Wherever a method is named below, the value is a machine-learned estimate of what it would give, not a calculation or measurement. Some random noise has been added.

Within the estimated HSE approximation, the E_bind for neutral pair from neutral constituents (isolated defects minus complex) for an interstitial Ag atom complexed with a vanadium substitutional on Si in zinc-blende Si0.5Ge0.5 (alloy with ordered site occupancy) takes the value about 1.8 eV.
Applied to a cluster of four Ge substituted next to a vacancy in Si with an interstitial Sc atom attached, estimated HSE gives the trapping energy (energy released when the neutral cluster binds one more neutral interstitial) as about 3.4 eV.
Entry for the defect in diamond-cubic Ge (Fd-3m) made by adding Ti at an interstitial site to a vacancy with three Zn on neighbouring lattice sites (remark: all defects neutral): estimated HSE interstitial trapping energy = 1.6 eV.
Evaluating the interstitial-to-cluster binding energy for a vacancy with two Be on neighbouring lattice sites in diamond cubic Si (Fd-3m) after capturing an interstitial Li atom (remark: all defects neutral) with estimated HSE gives 1.62 eV.
System: Bi on Si's site next to Cd on Si's site in zinc-blende SiGe (F-43m, an ordered alloy); functional: estimated HSE; binding energy for neutral pair from neutral constituents (energy released on pairing): about 1.1 eV.
Density functional theory with estimated HSE puts the binding energy Eb for neutral defects (isolated defects minus complex) for a Na–Cr defect pair (Na_i–Cr_i) in diamond cubic silicon at 0.64 eV.
Estimated HSE predicts the binding energy of the complex (neutral pair from neutral constituents, energy cost of separating the pair) for the ($\mathrm{Hf_{i}}$–$\mathrm{Fe_{Si}}$) defect complex in zinc-blende GeSi (ordered alloy phase) to be 2.2 eV.
